Formula, Space group, Case, Theory, Remark, Result
Nb6C5 on In2AsP(001), -, -, ML-DFT (r2SCAN), -, interfacial energy 0.93 J/m²
Immm Ti3B4(001) on Pna21 BeSiN2(100), -, -, ML-r2SCAN+rVV10, this method failed a lab check, ideal work of separation 2.85 J/m²
Ga₅As₃Se₃, "Pmm2, orthorhombic", Se-on-Ga antisite defect, ML-hybrid DFT (HSE06), further charges may be stable, transition level ε(0/−) measured from the VBM 0.44 eV
largely disordered CdPt/a-HfSiO₄, -, -, ML-DFT (r2SCAN), a learned potential made the glass; this method failed a lab check, metal gate effective work function 4.67 eV